Machine-learning estimates, not calculations

Crystal; Method; Remark; Work of separation [J/m²]
orthorhombic Ba3GeO(010) with a cubic ScSe(100) overlayer; surrogate r2SCAN+rVV10; this method failed a lab check: work of separation; 0.83
orthorhombic Gd3NbO7(111) with an orthorhombic SrSn(111) overlayer; surrogate r2SCAN+rVV10; this method failed a lab check: work of separation; 1.13
monoclinic Ta2O5(110) with a rhombohedral NaRhO2(0001) overlayer; surrogate r2SCAN+rVV10; -; 1.74
tetragonal Ba2ZrO4(001) with a cubic BP(100) overlayer; surrogate r2SCAN+rVV10; -; 1.34